Estimated by a model fitted to DFT

ML-estimated r2SCAN+rVV10 run on CsCl-type LiTl(110) on top of orthorhombic CoGe₂(110) finished: work per unit area to separate the interface into two free surfaces = 1.74 J/m^2
ML-estimated r2SCAN+rVV10 run on α-MoB-type MoB(112)–Pt(111) interface (remark: this method has passed no lab check, and failed one on pairs that react) finished: reversible work per unit area to separate the interface into two free surfaces = 4.34 J/m^2
ML-estimated r2SCAN+rVV10 run on cubic BeS(100) on top of scheelite-type ZrGeO₄(001) finished: work per unit area to separate the interface into two free surfaces = 2.04 J/m^2
ML-estimated r2SCAN+rVV10 run on Pm-3m Ti3AlC(110) on I41/amd ThCl4(001) (remark: this method failed a lab check: work of separation) finished: work per unit area to separate the interface into two free surfaces = 1.62 J/m^2
ML-estimated r2SCAN+rVV10 run on tetragonal Ni₃P(110) on top of hexagonal Cd(0001) finished: work per unit area to separate the interface into two free surfaces = 1.73 J/m^2
ML-estimated r2SCAN+rVV10 run on P21/m Nb2Se3(10-1) on Pm-3m KTaO3(110) (remark: this method failed a lab check: work of separation) finished: work per unit area to separate the interface into two free surfaces = 0.64 J/m^2
ML-estimated r2SCAN+rVV10 run on rhombohedral Ti₈C₅(011̄2) on top of tetragonal TiAlN₂(110) [rock salt (100)] finished: work per unit area to separate the interface into two free surfaces = 4.29 J/m^2
ML-estimated r2SCAN+rVV10 run on hexagonal Ni₃N(101̄1) on top of CrB-type NiB(010) finished: work per unit area to separate the interface into two free surfaces = 4.11 J/m^2
ML-estimated r2SCAN+rVV10 run on fcc Ag(100) on top of orthorhombic SrCaSi(001) (remark: this method failed a lab check: work of separation) finished: work per unit area to separate the interface into two free surfaces = 1.4 J/m^2
ML-estimated r2SCAN+rVV10 run on hexagonal LaGa₂(101̄1) on top of rhombohedral PdCoO₂(011̄2) finished: work per unit area to separate the interface into two free surfaces = 2.13 J/m^2
ML-estimated r2SCAN+rVV10 run on cubic CdTe(111)A on top of rhombohedral La₂GeI₂(0001) finished: work per unit area to separate the interface into two free surfaces = 0.23 J/m^2
ML-estimated r2SCAN+rVV10 run on Cu3Au-type PaIr₃(111) on top of tetragonal MoO₂(101) finished: work per unit area to separate the interface into two free surfaces = 3.09 J/m^2
ML-estimated r2SCAN+rVV10 run on cubic SrTiO₃(100) on top of orthorhombic BaZnF₄(010) finished: work per unit area to separate the interface into two free surfaces = 0.81 J/m^2
ML-estimated r2SCAN+rVV10 run on cubic Fe(110) on top of cubic BeSe(110) (remark: this method failed a lab check: work of separation) finished: work per unit area to separate the interface into two free surfaces = 1.49 J/m^2
ML-estimated r2SCAN+rVV10 run on antifluorite-type Na₂O(110)–Mg(0001) interface (remark: this method failed a lab check: a work of adhesion's change between two substrates) finished: reversible work per unit area to separate the interface into two free surfaces = 1.02 J/m^2
ML-estimated r2SCAN+rVV10 run on hexagonal NdGa₂(101̄2) on top of tetragonal TiGa₃(112) finished: work per unit area to separate the interface into two free surfaces = 2.17 J/m^2